Approximate values from a learned model for possibly hypothetical materials (not calculations):

| compound | method | remark | result |
|---|---|---|---|
| Hf(0001) contact to single-layer PtTe2 | ML-r²SCAN+rVV10 | - | unrelaxed W_sep 2.05 J/m² |
| P43212 Y2Ge2O7(100) on Fm-3m Li2O(111) | ML-r²SCAN+rVV10 with HSE06 band edges | - | valence band offset (film relative to the substrate) -2.40 eV |
| non-crystalline Si–Sb–Se (8 at.% Si, 40 at.% Sb and 52 at.% Se) | ML-r2SCAN | a learned potential made the glass | ε(0) 20.9 |
| amorphous Ti73P27 oxide | ML-r²SCAN+rVV10 | a learned potential made the glass | Young modulus 88 GPa |